Machine-learning estimates, not calculations

When B2 TbMg (110) grown on tetragonal CuGaS2 (101) is calculated with surrogate r²SCAN+rVV10 (remark: this method failed a lab check: work of separation), the work per unit area to separate the interface into two free surfaces is 2.16 J/m².
We ran surrogate r²SCAN+rVV10 on Pb (111) on a MoO2 (100) substrate (remark: this method has passed no lab check, and failed one on pairs that react) and found that its reversible work per unit area to separate the interface into two free surfaces is 0.63 J/m².
When fcc Au (111) grown on δ-NbN (100) is calculated with surrogate r²SCAN+rVV10, the work per unit area to separate the interface into two free surfaces is 1.88 J/m².
When Fd-3m Si(111) on Fm-3m K2PdCl6(111) is calculated with surrogate r²SCAN+rVV10, the work per unit area to separate the interface into two free surfaces is 1.57 J/m².